# Neural-network predictions for known or invented materials

With ML-r²SCAN with HSE06's shift, we obtain for a-Si₀.₇₉Mg₀.₂₁O₀.₂₆₉N₁.₀₁₄ (remark: a learned potential made the glass; this method failed a lab check) an estimated Tauc gap of 4.73 eV.
With ML-r²SCAN with HSE06's shift, we obtain for amorphous 67.7WO₃·29.7SrO·2.6La₂O₃ (remark: a learned potential made the glass; this method failed a lab check) an estimated Tauc gap of 4.51 eV.
With ML-r²SCAN with HSE06's shift, we obtain for a-Ge₁₉Sb₁₃Se₆₈ (remark: a learned potential made the glass; this method failed a lab check) an estimated Tauc gap of 1.67 eV.
With ML-r²SCAN with HSE06's shift, we obtain for amorphous Al84Sc16 oxide (remark: a learned potential made the glass; this method failed a lab check) an estimated Tauc gap of 5.96 eV.
With ML-r²SCAN with HSE06's shift, we obtain for a-Al₀.₅₂Si₀.₃₈B₀.₁O₀.₉₅₃N₀.₄₉₁ (remark: a learned potential made the glass; this method failed a lab check) an estimated Tauc gap of 5.26 eV.
With ML-r²SCAN with HSE06's shift, we obtain for amorphous 59TeO₂·41GeO₂ (remark: a learned potential made the glass; this method failed a lab check) an estimated Tauc gap of 3.83 eV.
Calculations on amorphous 48.7Nb₂O₅·28.3P₂O₅·23MgO with ML-r²SCAN with HSE06's shift (remark: a learned potential made the glass; this method failed a lab check) yield an estimated Tauc gap of 4.33 eV.
With ML-r²SCAN with HSE06's shift, we obtain for a-Sn₆Ge₂₂Se₇₂ (remark: a learned potential made the glass; this method failed a lab check) an estimated Tauc gap of 1.56 eV.
Calculations on a-Sb₆Te₃₉S₅₅ with ML-r²SCAN with HSE06's shift (remark: a learned potential made the glass; this method failed a lab check) yield an estimated Tauc gap of 0.81 eV.
Calculations on amorphous 45.8SiO₂·34.4MgO·15.6HfO₂·4.2B₂O₃ with ML-r²SCAN with HSE06's shift (remark: a learned potential made the glass; this method failed a lab check) yield an estimated Tauc gap of 6.25 eV.
Calculations on a-Tl₁₀Ge₃₂As₉S₄₉ with ML-r²SCAN with HSE06's shift (remark: a learned potential made the glass; this method failed a lab check) yield an estimated Tauc gap of 1.53 eV.
With ML-r²SCAN with HSE06's shift, we obtain for amorphous Zr89Ga11 oxide (remark: a learned potential made the glass; this method failed a lab check) an estimated Tauc gap of 5.09 eV.